Machine-learning estimates for real and hypothetical materials (not calculations).

crystal, symmetry, case, functional, remark, result
hexagonal Au1 C2 Cu1 V4, P-6m2, "interchange of one C atom and one Cu atom, charge: 0", ML-r2SCAN, -, formation energy of a close antisite pair 2.94 eV
triclinic Cu3 Hf2 Na2 O8 Tm1, P-1, (010) slab, ML-r2SCAN, -, surface energy σ 0.80 J/m2
"InxGa1−xAs (x = 0.3125)/GaAs1−xPx (x = 0.1875) interface, coherently strained to (001)-oriented In0.125Ga0.875P", -, -, ML-HSE06+SOC, this method failed a lab check, valence band offset (In0.3125Ga0.6875As relative to GaAs0.8125P0.1875) 0.26 eV
"I41/amd Sn(110) on Fm-3m CsF(110), fit 4", -, -, ML-r²SCAN+rVV10, this method failed a lab check, W_sep 0.36 J/m2
orthorhombic Cu1 P1 Sn1, Pnma, -, ML-r2SCAN, -, predicted VBM–CBM gap 0.00 eV
orthorhombic Ir1 Nb1 Ti2, Ama2, -, ML-r2SCAN, -, predicted VBM–CBM gap 0.00 eV
R-3m RbLuSe2(10-14) on Pnnm RuSb2(010), -, -, ML-r²SCAN+rVV10, this method failed a lab check, W_sep 0.44 J/m2
tetragonal Cu4 O17 P4 Ra1 Ti1, P4212, -, ML-HSE06, -, predicted VBM–CBM gap 4.11 eV
Cu2ZnSnS4 (001) covered by KHoS2 (10-14), -, -, ML-r²SCAN+rVV10, this method failed a lab check, W_sep 1.01 J/m2
monoclinic Hg3 I8 Rb2, Cm, -, ML-r²SCAN+rVV10, without LO-TO splitting, highest phonon wavenumber at q = 0 (without LO–TO splitting) 163 cm^-1
monoclinic O7 P2 V1, C2/c, -, ML-r²SCAN+U, without LO-TO splitting, highest phonon wavenumber at q = 0 (without LO–TO splitting) 1300 cm^-1
orthorhombic Ag1 Sb1, P212121, -, ML-r2SCAN, -, ΔE_f 0.07 eV/atom